Estimates for ideal, clean interfaces

Compound  Theory  Work of separation W_sep [J/m2]
P4/mmm FePt(100) on Fm-3m VH2(110)  ML-r2SCAN+rVV10  3.67